Formula; Symmetry; Theory; Im ε_inter at ħω = 0.75 eV
La2Yb2Te5; P-4m2; ML-r2SCAN+rVV10; 5
orthorhombic Sr₇In₃Ga₃Ag; #65; ML-r2SCAN; 38
Hf4IrGa; P4/mcc; ML-r2SCAN; 61
ScLaPtGa; R-3m; ML-r2SCAN; 50
monoclinic NiOsSb₄; #12; ML-r2SCAN+rVV10; 15
cubic Ti₄SN₃; #221; ML-r2SCAN; 31
tetragonal Ag₅Y₃; #123; ML-r2SCAN; 40
orthorhombic LaYAu₂; #38; ML-r2SCAN; 55